formula  symmetry  functional  result
Cs2VSi3Ge4Ir4W4  #8  ML-r²SCAN  estimated bandgap energy 0.00 eV
LuSi/In2AsP(001) stack  -  ML-r²SCAN  γ_int -0.28 J/m²